* Al3Zn2Ga3Pd in P21, Zn and Pd on each other's sites, charge: 0: ML-r2SCAN formation energy of a pair of neighbouring anti-site defects 0.21 eV
* SrSn$_{0.5}$Ti$_{0.5}$O$_{3}$/KTaO$_{3}$ heterojunction grown on KTa$_{0.25}$Nb$_{0.75}$O$_{3}$(001): an ML model of a dielectric-dependent hybrid with spin–orbit coupling (remark: this method failed a lab check) conduction-band offset (KTaO$_{3}$ minus SrSn$_{0.5}$Ti$_{0.5}$O$_{3}$) -1.31 eV
* SrZnAl$_{2}$S$_{5}$ in C2/m, (3 1 $\bar{1}$) slab, from the bulk band edges: ML-HSE06 ionization potential 6.66 eV
* amorphous La80N20 at 2.395 g/cm³: ML-r2SCAN+rVV10 (remark: a learned potential made the glass) energy of formation ΔE$_{f}$ -0.43 eV per atom
* non-crystalline Si$_{0.52}$Y$_{0.4}$B$_{0.08}$O$_{x}$N$_{y}$ (N/(N+O) = 0.85): ML-r2SCAN+rVV10 (remark: a learned potential made the glass) mass density 3.99 g/cm3
* Zr$_{5}$Ru$_{2}$ in C2/c, single Ru ↔ Zr site swap, charge: 0: ML-r2SCAN formation energy of a pair of neighbouring anti-site defects 2.76 eV
* GaAsSb (68.75% Sb)/GaSb heterojunction grown on InAs(001): ML-HSE06 with spin–orbit coupling (remark: this method failed a lab check) conduction-band offset (GaSb minus GaAs$_{0.3125}$Sb$_{0.6875}$) 0.34 eV
* Al$_{2}$Mn$_{2}$Ge in Fdd2, neutral v$_{\mathrm{Al}}$ center, Al-rich conditions: ML-r2SCAN formation energy 1.26 eV